A fitted model's guesses for materials that may not exist (not calculations):

When BaPd2SbAs in I4/mmm, No. 139 is calculated with ML-r2SCAN, the unscreened plasma frequency is 4.03 eV.

We ran ML-r2SCAN on Sc3Au2Zn in P4/mmm, No. 123 and found that its unscreened plasma frequency is 4.66 eV.